# A fitted model's guesses for known or invented materials (not calculations)

ML-r2SCAN+rVV10, without spin-orbit coupling, over all directions predicts that RaSr2Ag6Sn6F24 (space group P1) has an average electron effective mass of 1.2 m_e.